Estimates for ideal, clean interfaces

{"formula": "FeNi3 (100) [Pm-3m]/Mo2B (001) [I4/mcm] junction", "xc": "ML-estimated r2SCAN+rVV10", "work of separation W_sep [J/m^2]": 6}
{"formula": "Fm-3m Fe3Si(110) on Im-3m W(110)", "xc": "ML-estimated r2SCAN+rVV10", "work of separation W_sep [J/m^2]": 5.02}
{"formula": "Cmcm ZrGe2(021) on Pm-3m HfRu(110)", "xc": "ML-estimated r2SCAN+rVV10", "work of separation W_sep [J/m^2]": 3.13}
{"formula": "Ti2GaC (10-10) [P63/mmc]/ZnF2 (110) [P42/mnm] junction", "xc": "ML-estimated r2SCAN+rVV10", "remark": "this method failed a lab check: work of separation", "work of separation W_sep [J/m^2]": 1.37}